Machine-learning estimates, not calculations

| formula | case | method | migration energy [eV] |
|---|---|---|---|
| SiC | interstitial Fe atoms carrying total charge +3, 3C | ML-predicted HSE06 | 3.14 |